Machine-learning estimates (not simulated directly).

Compound  Space group  Functional  ρ_calc [g/cm3]
CrCu3LiS4  P-43m  ML-DFT-r2SCAN  3.8